Estimated by a model fitted to DFT

At the estimated r2SCAN+rVV10 level, Pm-3m SmRh (100) on top of P63/mmc BaAgSb (10-10) (remark: this method failed a lab check: work of separation) shows a work of separation of 1.69 J/m².
According to estimated r2SCAN+rVV10, Pm-3m RuAl (100) on top of P4/nmm SrHBr (001) (remark: this method failed a lab check: work of separation) has a work of separation of 0.92 J/m².
According to estimated r2SCAN+rVV10, P42/mnm MnF2 (110) on top of P212121 Rb2S5 (001) has a work of separation of 0.54 J/m².
At the estimated r2SCAN+rVV10 level, P21/c SrNb2O6 (010) on top of F-43m CdTe (110) shows a work of separation of 0.37 J/m².
According to estimated r2SCAN+rVV10, Fm-3m Cu (111) on top of Cmce Ga (001) has a work of separation of 2.49 J/m².
According to estimated r2SCAN+rVV10, I4/mcm Ir3Si (101) on top of Pnma BaI2 (001) (remark: this method failed a lab check: work of separation) has a work of separation of 0.93 J/m².
At the estimated r2SCAN+rVV10 level, Pnma Ni2Si (001) on top of I4/mmm TiAl3 (001) shows a work of separation of 4.01 J/m².
According to estimated r2SCAN+rVV10, R3m InSe (0001) on top of P4/nmm LaOF (101) has a work of separation of 0.38 J/m².
According to estimated r2SCAN+rVV10, P63mc MoN (11-20) on top of F-43m AlP (110) (remark: this method failed a lab check: work of separation) has a work of separation of 1.99 J/m².
At the estimated r2SCAN+rVV10 level, P63/mmc Cr2AlC (0001) on top of Pna21 CdP2 (010) (remark: this method failed a lab check: work of separation) shows a work of separation of 2.84 J/m².
At the estimated r2SCAN+rVV10 level, P63/mmc Ru (10-10) on top of P63/mmc Ti3AlC2 (0001) shows a work of separation of 5.83 J/m².
At the estimated r2SCAN+rVV10 level, a Ni (111)/B-terminated ScB2 (11−21) (aluminium diboride structure) stack (remark: this method has passed no lab check, and failed one on pairs that react) shows a work of separation of 4.97 J/m².
According to estimated r2SCAN+rVV10, P63/mmc Cd (0001) on top of Pbcn V2C (010) has a work of separation of 2.17 J/m².
According to estimated r2SCAN+rVV10, Ia-3 Dy2O3 (110) on top of Pnma YAlO3 (100) has a work of separation of 2.32 J/m².
According to estimated r2SCAN+rVV10, P-3m1 NiTe2 (0001) on top of P-3m1 ZrTe2 (0001) has a work of separation of 0.44 J/m².
According to estimated r2SCAN+rVV10, Pm-3m PaIr3 (111) on top of Pm-3n V3Ge (100) has a work of separation of 4.33 J/m².